Estimates from a network trained on simulations for known or invented materials

TiW(111) [bcc (111)]/ScAlN₂(010) [wurtzite (10-10)] interface
functional: ML-r2SCAN+rVV10 with HSE06 band edges
remark: this method failed a lab check
electron barrier: 1.6 eV

AuSn(101̄1)/MgAl₂Se₄(0001) interface
functional: ML-r2SCAN+rVV10 with HSE06 band edges
remark: this method failed a lab check
electron barrier: 0.6 eV

SrMg(110)/SrMg₂As₂(101̄1) interface
functional: ML-r2SCAN+rVV10 with HSE06 band edges
remark: this method failed a lab check
electron barrier: 0.4 eV

Cr₅B₃(101)/AlInP₂(100) [zincblende (110)] interface
functional: ML-r2SCAN+rVV10 with HSE06 band edges
remark: this method failed a lab check
electron barrier: 0.8 eV